Crystal	Symmetry	Theory	Remark	Result
amorphous Ga20S80	-	ML-HSE06 hybrid DFT	a learned potential made the glass	estimated electronic band gap ignoring tail states 2.3 eV
Ac-Mg compound AcMg2	P6/mmm, hexagonal	ML-r2SCAN meta-GGA	-	bulk resistivity at room temperature 47 uOhm cm